Crystal; Symmetry; System; Theory; Remark; Result
rock-salt MgO (100) deposited on trigonal SrZn2As2 (0001), lattice match 2; -; -; ML-r²SCAN+rVV10 with HSE06 band edges; -; valence-band edge of the film above that of the substrate -2.74 eV
orthorhombic V2B3 (010)/cubic InAs (100); -; -; ML-r²SCAN+rVV10 with HSE06 band edges; this method failed a lab check; n-SBH -0.25 eV
Bi2CF2; P-3m1; interstitial C; ML-HSE06; further charges may be stable; ε(0/−1) − E_v 1.21 eV
Ta7Fe; I4/mmm, #139; -; ML-r2SCAN; -; bulk elastic modulus 197 GPa